Rough figures, taken from calculations and perturbed at random

Formula & Case & Method & Binding energy associated with Cl_O(+1) + Li_Ga(-2) → Cl_O–Li_Ga(-1) [eV] \\
\hline
β-Ga2O3 & Cl on O's site next to Li on Ga's site & approximate HSE06 & 1.52 \\